# Estimates from a network trained on simulations for materials that may not exist (not simulated directly)

1. PdCuWO₆ (#163): ML-r2SCAN and HSE06 static permittivity 21.9